At the ML-r2SCAN level, Ti0.62H0.38 glass (ρ = 2.133 g/cm³) (remark: a learned potential made the glass) shows a static dielectric constant of 15.5.

According to ML-r2SCAN, Ge0.19As0.26Te0.55 glass (remark: a learned potential made the glass) has a static dielectric constant of 22.1.

At the ML-r2SCAN level, hafnium tantalum oxynitride glass (Ta/(Hf+Ta) = 0.26, N/(N+O) = 0.25) (remark: a learned potential made the glass) shows a static dielectric constant of 22.7.

At the ML-r2SCAN level, lanthanum germanium oxynitride glass (Ge/(La+Ge) = 0.18, N/(N+O) = 0.28) (remark: a learned potential made the glass) shows a static dielectric constant of 25.7.